Properties predicted by machine learning for materials that may not exist

We ran ML-r²SCAN+rVV10 on a neutral In vacancy in Dy2InSe (space group Cmcm) (In-rich) and found that its formation energy is 2.41 eV.

When a neutral Se vacancy in CsIr(SeO4)2 (space group P-3) (Se-rich) is calculated with ML-r²SCAN+U, the formation energy is 4.11 eV.

We ran ML-r²SCAN on a neutral sulfur vacancy in Cu1 Hg6 S5 (space group C2/m) (in the sulfur-rich limit) and found that its formation energy is 0.76 eV.

We ran ML-r²SCAN+rVV10 on a neutral Sn vacancy in BiSn4Te7 (space group P-3m1) (Sn-rich) and found that its formation energy is 0.92 eV.